Calculated results with some random noise added

approximate HSE06 gives the cadmium–beryllium complex (CdGa–BeGa) in GaN an E_bind (energy released on pairing) for Be(Ga)′ + Cd(Ga)′ -> (Be(Ga)-Cd(Ga))′′ of -0.2 eV.
approximate HSE06 gives the vacancy–yttrium complex (VO–YHf) in hafnon (HfSiO4) (remark: some electrons of v_O(-3) may be the host's own) an E_bind (energy released on pairing) for Fermi level at the conduction band minimum of -1.46 eV.
approximate HSE06 gives the hydrogen–phosphorus complex (H(i)–P(Ge)) in zincblende Si0.5Ge0.5 (alloy in an ordered configuration) an E_bind (energy released on pairing) for neutral pair from neutral constituents of 2.12 eV.
approximate HSE06 predicts that a molybdenum monovacancy (VMo) in molybdenite (MoS2) in P6_3/mmc (remark: v_Mo(-3) may not be converged) has a (2-/3-) charge transition level below the CBM of 0.1 eV.
approximate HSE06 predicts that the fluorine–barium complex (FO–BaHf) in m-HfO2 (remark: the host may rearrange around Ba_Hf–F_O(+2); a lower state of Ba_Hf–F_O(+2) may be missing; the host may rearrange around Ba_Hf(+1); a lower state of Ba_Hf(+1) may be missing) has an E_bind (energy released on pairing) for Ba(Hf)• + F(O)• -> (Ba(Hf)-F(O))•• of 0.6 eV.
approximate HSE06 gives the vacancy–germanium complex (VC–GeSi) in 4H-SiC a (+/0) charge transition level above the VBM of 2.02 eV.
approximate r²SCAN predicts that diffusion of the Sc(Zr)-V(Zr) complex in monoclinic ZrO2 (net charge -5) (remark: The guest and the vacancy have formal charges of one sign, so they may repel, and be kept together only by the definition) has a migration energy along [0 0 1] of 2.51 eV.
approximate HSE06 predicts that the vacancy–gallium complex (VO–GaZn) in ZnO has an E_bind (energy released on pairing) for Ga(Zn)• + V(O)•• -> (Ga(Zn)-V(O))••• of -0.76 eV.
approximate HSE06 predicts that the silicon–germanium complex (Si(i)–Ge(Si)) in Si has an E_bind (energy released on pairing) for Fermi level at the conduction band minimum of 0.12 eV.
approximate HSE06 gives the scandium–aluminum complex (ScTi–AlTi) in tetragonal TiSrO3 in I4/mcm (remark: sensitive to the host's soft mode; the perfect host can distort, which the reference lacks) an E_bind (energy released on pairing) for Al(Ti)′ + Sc(Ti)′ -> (Al(Ti)-Sc(Ti))′′ of -0.26 eV.
approximate HSE06 predicts that the indium–carbon complex (InGa–CAs) in GaAs has an E_bind (energy released on pairing) for Fermi level in the middle of the gap of 0.37 eV.
approximate HSE06 gives the silicon–fluorine complex (SiSc–FO) in C-type Sc2O3 a (2+/0) charge transition level above the VBM of 4.54 eV.
approximate HSE06 predicts that the nitrogen–germanium complex (NO–GeGa) in monoclinic Ga2O3 (remark: the host may rearrange around Ge_Ga–N_O(+3)) has a (3+/2+) charge transition level above the VBM of 0.73 eV.
approximate HSE06 predicts that the boron–boron complex (BSi–BSi) in sinoite (Si2N2O) has an E_bind (energy released on pairing) for Fermi level in the middle of the gap of -0.64 eV.
approximate HSE06 predicts that As migration by the vacancy mechanism in InP in F-43m (zinc-blende, on P's site, paired with a vacancy of P, charge +1) has a ΔEm for 3D migration of 2.5 eV.
approximate HSE06 gives the zinc–magnesium complex (ZnGa–MgZn) in ZnGaInO4 in P2/m (alloy in an ordered configuration) an E_bind (energy released on pairing) for neutral pair from neutral constituents of -0.43 eV.
approximate HSE06 predicts that the silicon–sulfur complex (SiC–SC) in diamond (C) has a (0/-) charge transition level above the VBM of 4.77 eV.
approximate HSE06 predicts that Ta on Hf's site next to interstitial O in HfZrO4 in Pc (an ordered alloy) (remark: the host may rearrange around Ta_Hf–O_i(-3); the host may rearrange around Ta_Hf–O_i(-4); some electrons of Ta_Hf–O_i(-4) may be the host's own) has a (3-/4-) charge transition level below the CBM of 0.69 eV.